Estimates for ideal, clean interfaces

crystal  functional  remark  work of separation [J/m^2]
Ir (001) on top of LaGaO₃ (120)  ML-r²SCAN+rVV10  this method failed a lab check: a work of adhesion's change between two substrates  1.8
P63/mmc Mg(0001) on P63/mmc Ru(10-11)  ML-r²SCAN+rVV10  -  3.2
tetragonal TiAl (110)/chalcopyrite-type CuPN₂ (110) stack  ML-r²SCAN+rVV10  this method failed a lab check: work of separation  3
Im-3m Li(100) on R-3m AgScO2(11-20)  ML-r²SCAN+rVV10  this method failed a lab check: work of separation  1.7
3C-Ag (110)/Cu3Au-type HfIr₃ (100) stack  ML-r²SCAN+rVV10  -  3.4
tetragonal BaS₃ (101)/cubic Si (111) stack  ML-r²SCAN+rVV10  -  1.5
orthorhombic VB (001)/tetragonal BaTiO₃ (210) stack  ML-r²SCAN+rVV10  this method failed a lab check: work of separation  2.3
Pm-3m PbTiO3(110) on P21/m TiS3(001)  ML-r²SCAN+rVV10  -  0.3
hexagonal Mg (0001)/cubic Ir (110) stack  ML-r²SCAN+rVV10  -  4.2
face-centered cubic Pb (111)/Fe2P-type Pd₂Si (101̄0) stack  ML-r²SCAN+rVV10  -  2
I-4 Zr3Te(100) on Fm-3m SrO(100)  ML-r²SCAN+rVV10  this method failed a lab check: work of separation  1.1
I41/amd YPO4(100) on I41/amd LuPO4(100)  ML-r²SCAN+rVV10  -  1.9